monolayer GaSe on IrO2(110) was studied in ML-r²SCAN+rVV10 with HSE06 band edges (remark: this method failed a lab check), where its n-type SBH equals 2.3 eV.
orthorhombic Y<sub>2</sub>CaO<sub>4</sub> (Pnma) was studied in ML-HSE06 hybrid DFT, where its high-frequency dielectric constant equals 3.7.